Output of a DFT surrogate for known or invented materials

crystal; symmetry; method; r2SCAN-calculated gap in the absence of spin-orbit effects [eV]
CuGaTeS; Cc; ML-DFT (r2SCAN); 1.0
Cs2KAuGe4; Pmmn; ML-DFT (r2SCAN); 1.1